Crystal, Space group, Method, Remark, Result
PdNa2Rb4Ge2S8, P-1, ML-r²SCAN, -, bulk modulus K 18.9 GPa
NaAsF4, P2_1/c, ML-r²SCAN, -, ε_elec from r2SCAN 2.16
a-SiO2 with a crystalline Zr3ScN4 overlayer, -, ML-r²SCAN, a learned potential made the glass; this method failed a lab check, effective workfunction Φ_eff 3.13 eV
NH4LuCl4, C2/c, ML-r²SCAN+rVV10, -, conduction-band effective mass 2.31 m₀
P4/mmm Ba2Nb5O9(001) on Pmc21 AlGaN2(100) [wurtzite (11-20)], -, ML-r²SCAN+rVV10 with HSE06 band edges, this method failed a lab check, n-type SBH 1.77 eV
LaCuO2, P63/mmc, ML-r²SCAN, -, bulk modulus K 107 GPa
Re3B on O-terminated diamond(001), -, ML-r²SCAN with HSE06 band edges, this method failed a lab check, n-type SBH 3.15 eV
amorphous H26B32N14Si28 at 1.978 g/cm³, -, ML-r²SCAN+rVV10, a learned potential made the glass, Young modulus 95 GPa
amorphous Si21Sb23Te56, -, ML-r²SCAN+D3, a learned potential made the glass, predicted band gap excluding tail states 1.21 eV
WNbSrO6 (100), P4/mmm, ML-r²SCAN, -, surface formation energy 0.94 J/m^2
SnSc3N2 (11-20), P6_3/mmc, ML-GGA-PBEsol, -, workfunction 3.04 eV
Mn2PbAgTlS5, P-1, ML-r²SCANh, -, high-frequency dielectric constant 8.2